Machine-learning estimates, not calculations

With estimated r2SCAN+rVV10, we obtain for spinel-structured MgGa2O4 (001) covered by Ti (0001) (remark: this method failed a lab check: a work of adhesion's change between two substrates) a W_sep of 2.59 J m-2. Calculations on tetragonal TiH2 (101) deposited on perovskite Ti3AlC (100) with estimated r2SCAN+rVV10 yield a W_sep of 2.82 J m-2. With estimated r2SCAN+rVV10, we obtain for rock salt-structured VC (001) covered by Cu3Au (111) (remark: this method has passed no lab check, and failed one on pairs that react) a W_sep of 2.18 J m-2. Calculations on Ca-ended orthorhombic perovskite-structured CaZrO3 (010) covered by Mg (0001) with estimated r2SCAN+rVV10 (remark: this method failed a lab check: a work of adhesion's change between two substrates) yield a W_sep of 0.93 J m-2. Calculations on cubic CeO2 (110) deposited on tetragonal SnO2 (110) with estimated r2SCAN+rVV10 yield a W_sep of 1.31 J m-2. With estimated r2SCAN+rVV10, we obtain for F-43m BAs(111)B on P63mc InN(0001)B a W_sep of 3.43 J m-2. With estimated r2SCAN+rVV10, we obtain for K2NiF4-structured Sr2TiO4 (001) covered by AgMg (110) (remark: this method failed a lab check: a work of adhesion's change between two substrates) a W_sep of 0.95 J m-2. With estimated r2SCAN+rVV10, we obtain for Fd-3m LaMg2(100) on Pm-3m NbO(100) a W_sep of 2.38 J m-2.